Predictions of a model fitted to DFT for materials that may not exist.

* Co2MgLaGe2 (space group P4mm): ML-r²SCAN bulk modulus K 72 GPa